Machine-learning estimates, not calculations

compound & functional & remark & interfacial work of separation [J m⁻²] \\
\hline
Pm-3m LaPb$_{3}$ (100)/Pnma Mg$_{2}$SiO$_{4}$ (010) & ML-r2SCAN+rVV10 & this method failed a lab check: work of separation & 1.38 \\
Pm-3m NiAl (110)/R-3 Mo$_{3}$Te$_{4}$ (10-11) & ML-r2SCAN+rVV10 & - & 1.07 \\
Pm-3m CoGa (111)/Fm-3m Au (111) & ML-r2SCAN+rVV10 & - & 2.88 \\
Cmce Ga (111)/Pm-3m YbHg (100) & ML-r2SCAN+rVV10 & - & 2.29 \\
R-3m CdCl$_{2}$ (0001)/P2$_{1}$/c La$_{2}$SiO$_{5}$ (010) & ML-r2SCAN+rVV10 & - & 0.37 \\
I-42d ZnSiAs$_{2}$ (110)/Cc Cu$_{2}$SnS$_{3}$ (010) & ML-r2SCAN+rVV10 & - & 1.65 \\
Fm-3m AcH$_{2}$ (110)/P2$_{1}$/m Ta$_{2}$Se$_{3}$ (10-1) & ML-r2SCAN+rVV10 & - & 1.08 \\
Fm-3m Pd(110) on Fm-3m K2PdCl6(110) & ML-r2SCAN+rVV10 & this method failed a lab check: work of separation & 1.47 \\
R-3m B (10-11)/R-3m GeSb$_{2}$Te$_{4}$ (0001) & ML-r2SCAN+rVV10 & - & 1.84 \\
Fm-3m Cu(111) on P63/mmc NiSb(0001) & ML-r2SCAN+rVV10 & - & 3.02 \\
R-3m LiRhO$_{2}$ (10-14)/R-3m RbDyS$_{2}$ (0001) & ML-r2SCAN+rVV10 & - & 0.34 \\
Cmcm NiB (110)/I4$_{1}$/amd Mo$_{2}$N (100) & ML-r2SCAN+rVV10 & - & 3.34 \\
F-43m SiC (110)/Fm-3m PbS (110) & ML-r2SCAN+rVV10 & - & 1.89 \\
I4/m Nb5Se4(100) on P-3m1 PtTe2(0001) & ML-r2SCAN+rVV10 & - & 0.29 \\
Fm-3m Li2Te(111) on P63/mmc LiO(10-10) & ML-r2SCAN+rVV10 & - & 0.52 \\
Fm-3m Pd (111)/I4/mmm K$_{2}$HgO$_{2}$ (110) & ML-r2SCAN+rVV10 & this method failed a lab check: work of separation & 1.06 \\
Fm-3m Al (100)/P2$_{1}$2$_{1}$2$_{1}$ GeF$_{2}$ (101) & ML-r2SCAN+rVV10 & this method failed a lab check: work of separation & 0.66 \\
P6/mmm YSi$_{2}$ (11-20)/Pbam Pb$_{3}$O$_{4}$ (110) & ML-r2SCAN+rVV10 & this method failed a lab check: work of separation & 1.04 \\
Pmmn Cu$_{3}$Ge (100)/P6$_{3}$/mmc Nb$_{2}$AlC (0001) & ML-r2SCAN+rVV10 & - & 4.24 \\
I4/mmm TiAl$_{3}$ (001)/Pm-3m SrTiO$_{3}$ (110) & ML-r2SCAN+rVV10 & this method failed a lab check: work of separation & 1.72 \\
Pm-3m CoGa (110)/Aea2 Si$_{2}$CN$_{4}$ (100) & ML-r2SCAN+rVV10 & this method failed a lab check: work of separation & 1.19 \\
Pm-3m SmRh (110)/I4/mcm W$_{5}$Si$_{3}$ (101) & ML-r2SCAN+rVV10 & - & 3.6 \\
Fm-3m LaS (100)/Pnma Sr$_{2}$Ge (001) & ML-r2SCAN+rVV10 & this method failed a lab check: work of separation & 0.82 \\
R-3m KNdTe$_{2}$ (10-14)/P6$_{3}$/mmc GaSe (0001) & ML-r2SCAN+rVV10 & - & 0.26 \\